A fitted model's guesses for known or invented materials (not calculations):

orthorhombic Fr2AgSb (Cmcm)
functional: ML-HSE06 hybrid DFT
sub-bandgap reflectance: 0.20

monoclinic AgZnCoF6 (C2/c)
functional: ML-r²SCAN+U and HSE06
sub-bandgap reflectance: 0.063

monoclinic NaLiNi(ClO4)F (P2_1/c)
functional: ML-HSE06 hybrid DFT
sub-bandgap reflectance: 0.053

rhombohedral BaMg4O8 (R-3m)
functional: ML-HSE06 hybrid DFT
sub-bandgap reflectance: 0.061

monoclinic Ag2HgSiTe3S (Cm)
functional: ML-r²SCAN and r²SCAN+rVV10
sub-bandgap reflectance: 0.27

trigonal Be2BAsSeS (P3m1)
functional: ML-r²SCAN and PBEsol+U
sub-bandgap reflectance: 0.21

orthorhombic NaZrIn4BiS14 (Pbcm)
functional: ML-r2SCAN meta-GGA
sub-bandgap reflectance: 0.21

orthorhombic Tl2PbZn(NO2)6 (Fmmm)
functional: ML-HSE06 hybrid DFT
sub-bandgap reflectance: 0.09